Output of a DFT surrogate for possibly hypothetical materials (not calculations)

crystal & theory & remark & electron barrier from the first layer into the second [eV] \\
\hline
interface of InAlAs (25% In) with AlAsSb (43.75% Sb) (substrate: InP(001)) & ML-HSE06 + spin-orbit coupling & this method failed a lab check & 0.06 \\
interface of AlGaSb (50% Al) with Al$_{0.6875}$Ga$_{0.3125}$As$_{0.625}$Sb$_{0.375}$ (substrate: InP(001)) & ML-HSE06 + spin-orbit coupling & this method failed a lab check & 0.02 \\
interface of CdSe with InGaAs (37.5% In) (substrate: InP(001)) & ML-HSE06 + spin-orbit coupling & this method failed a lab check & 0.05 \\
Si0.96875Ge0.03125/Al0.5625Ga0.4375As0.75P0.25 on GaAs0.4375P0.5625(001) & ML-HSE06 + spin-orbit coupling & this method failed a lab check & 0.55 \\
interface of MgSSe (12.5% Se) with Si (substrate: Si$_{0.5}$Ge$_{0.5}$(110)) & ML-HSE06 + spin-orbit coupling & this method failed a lab check & -0.59 \\
In0.125Ga0.875As/In0.4375Al0.5625As on In0.875Al0.125P(110) & ML-HSE06 + spin-orbit coupling & this method failed a lab check & 0.57 \\
In0.25Ga0.75As0.25Sb0.75/In0.9375Al0.0625As on GaSb(001) & ML-HSE06 + spin-orbit coupling & this method failed a lab check & -0.46 \\
interface of Pt$_{0.09375}$Ge$_{0.90625}$ with GaAsP (31.25% P) (substrate: GaAs(001)) & ML-HSE06 + spin-orbit coupling & this method failed a lab check & 0.21 \\
interface of AlGaAs (12.5% Al) with InP (substrate: AlAs$_{0.625}$Sb$_{0.375}$(001)) & ML-HSE06 + spin-orbit coupling & this method failed a lab check & -0.03 \\
In0.625Al0.375As/InAs0.875Sb0.125 on InAs(110) & ML-HSE06 + spin-orbit coupling & this method failed a lab check & -0.30 \\
In0.375Al0.4375Ga0.1875As/AlAs0.4375Sb0.5625 on InP(001) & ML-HSE06 + spin-orbit coupling & this method failed a lab check & 0.46 \\
AlP0.25Sb0.75/AlAs0.3125Sb0.6875 on InP(001) & ML-HSE06 + spin-orbit coupling & this method failed a lab check & 0.07 \\
interface of InGaSb (50% In) with InAsP (31.25% P) (substrate: Al$_{0.6875}$Ga$_{0.3125}$Sb(001)) & ML-HSE06 + spin-orbit coupling & this method failed a lab check & -0.62 \\
interface of InGaAs (12.5% In) with InGaP (87.5% In) (substrate: GaAs(001)) & ML-HSE06 + spin-orbit coupling & this method failed a lab check & 0.03 \\
Si0.09375Ge0.90625/Si0.9375Ge0.0625 on GaAs(001) & ML-HSE06 + spin-orbit coupling & this method failed a lab check & -0.68 \\
interface of InGaAs (75% In) with GaAsP (25% P) (substrate: GaAs(001)) & ML-HSE06 + spin-orbit coupling & this method failed a lab check & 0.67 \\
interface of In$_{0.3125}$Ga$_{0.6875}$As$_{0.1875}$Sb$_{0.8125}$ with GaAsSb (93.75% Sb) (substrate: InP(001)) & ML-HSE06 + spin-orbit coupling & this method failed a lab check & 0.28 \\
interface of Ge with Al$_{0.9375}$Ga$_{0.0625}$As$_{0.9375}$Sb$_{0.0625}$ (substrate: GaAs(001)) & ML-HSE06 + spin-orbit coupling & this method failed a lab check & -0.01 \\
Al0.125Ga0.875Sb/AlSb on InP0.6875Sb0.3125(001) & ML-HSE06 + spin-orbit coupling & this method failed a lab check & 0.31 \\
In0.9375Al0.0625As0.875P0.125/InAs0.75P0.25 on GaSb(001) & ML-HSE06 + spin-orbit coupling & this method failed a lab check & -0.02 \\
interface of AlAsSb (87.5% Sb) with InAlAs (31.25% In) (substrate: InP(001)) & ML-HSE06 + spin-orbit coupling & this method failed a lab check & -0.14 \\
interface of GaAsP (56.25% P) with AlGaP (31.25% Al) (substrate: AlAs(110)) & ML-HSE06 + spin-orbit coupling & this method failed a lab check & -0.09 \\
interface of AlAs with HgZnS (37.5% Hg) (substrate: ZnSe(001)) & ML-HSE06 + spin-orbit coupling & this method failed a lab check & -0.80 \\
interface of Hg$_{0.6875}$Zn$_{0.1875}$Cd$_{0.125}$Te with InP (substrate: CdTe(110)) & ML-HSE06 + spin-orbit coupling & this method failed a lab check & -0.25 \\